Estimates for ideal, clean interfaces

Q: What does estimated r2SCAN+rVV10 give for Al (001) deposited on Si-terminated V3Si (111) (A15 structure) (remark: this method has passed no lab check, and failed one on pairs that react)?
A: The work of separation is 3.15 J/m².

Task: estimate the estimated r2SCAN+rVV10 result for an Ag3Sn (100)/Nb6C5 (11-1) junction.
Answer: work of separation 2.68 J/m²

Task: estimate the estimated r2SCAN+rVV10 result for R-3c InF3(01-12) on P63/mmc InGaO3(0001).
Answer: work of separation 1.4 J/m²

Task: estimate the estimated r2SCAN+rVV10 result for a V (100)/Cd (0001) junction.
Answer: work of separation 2.31 J/m²

Q: What does estimated r2SCAN+rVV10 give for Fm-3m Cu(100) on Fm-3m MnS(100) (remark: this method failed a lab check: work of separation)?
A: The work of separation is 1.39 J/m².

Task: estimate the estimated r2SCAN+rVV10 result for Pmn21 Ag3PSe4(010) on F-43m AlAs(111)A.
Answer: work of separation 0.96 J/m²

Q: What does estimated r2SCAN+rVV10 give for a NiB (111)/V3B2 (110) junction?
A: The work of separation is 5.09 J/m².

Task: estimate the estimated r2SCAN+rVV10 result for Pna21 CdP2(110) on F-43m ZnS(100).
Answer: work of separation 1.33 J/m²